Estimated by a model fitted to DFT

Crystal & Symmetry & System & Functional & Remark & Result \\
\hline
wurtzite GaN & P6_3mc & silver atom occupying a gallium lattice site next to the nitrogen self-interstitial & ML-HSE06 & shallow levels aren't counted & (0/+) donor level above the valence band 1.18 eV \\
4H-SiC & P6_3mc & barium atom occupying a silicon lattice site next to the carbon self-interstitial & ML-predicted HSE06 & shallow levels aren't counted & (0/+) donor level above the valence band 1.12 eV \\
β-Ga2O3 & C2/m & Ba on Ga's site next to interstitial O & estimated HSE06 & shallow levels aren't counted & (3-/-) transition level above the valence band 3.49 eV \\
monoclinic ZrO2 & P21/c & Sr on Zr's site next to Ta on Zr's site & estimated HSE06 & shallow levels aren't counted & (2-/-) double acceptor level above the valence band 4.95 eV \\
rutile SnO2 & - & vacancy on the oxygen sublattice next to the copper interstitial & ML-predicted HSE06 & shallow levels aren't counted & (3+/4+) transition level above the valence band 0.68 eV \\
HfO2 & Pca21 & Mg on Hf's site next to Si on O's site & estimated HSE06 & shallow levels aren't counted & (4-/2-) transition level above the valence band 3.97 eV \\
HfZrO4 & Pc & N on O's site next to Y on Zr's site, an ordered alloy & ML-estimated HSE06 & shallow levels aren't counted & (3+/4+) transition level above the valence band 1.25 eV \\
diamond cubic Si & - & substitutional tellurium next to the manganese interstitial & ML-HSE06 & shallow levels aren't counted & (0/+) donor level above the valence band 1.13 eV \\